Rough figures, taken from calculations and perturbed at random

formula	space group	system	theory	remark	result
4H-SiC	P63mc	B on C's site next to a vacancy of Si	approximate HSE06	B_C–v_Si(-1) can rearrange into a lower defect; B_C–v_Si can rearrange into a lower defect; v_Si can rearrange into a lower defect	binding energy (B_C′ + V_Si^{×} ⇌ (B_C-V_Si)′, energy cost of separating the pair) 1.47 eV
monoclinic hafnium oxide	P2_1/c, #14	(La_Hf + Ca_Hf) complex	approximate HSE06	the host may rearrange around Ca_Hf–La_Hf(0); the host may rearrange around Ca_Hf–La_Hf(-1)	Ec − ε(0/-1) 4.64 eV
monoclinic ZrO2	P21/c	Ge on Zr's site next to Nb on Zr's site	approximate HSE06	-	ε(+1/-1) − Ev 3.47 eV
α-quartz silica	P3_221, #154	(S_O + C_Si) complex	approximate HSE06	C_Si–S_O can rearrange into a lower defect	ε(+1/0) − Ev 1.74 eV